Estimated by a model fitted to DFT

| crystal | functional | remark | interface separation energy [J m⁻²] |
|---|---|---|---|
| Tl(0001)/La2SiO5(−101) | ML-predicted r2SCAN+rVV10 | this method failed a lab check: a work of adhesion's change between two substrates | 0.48 |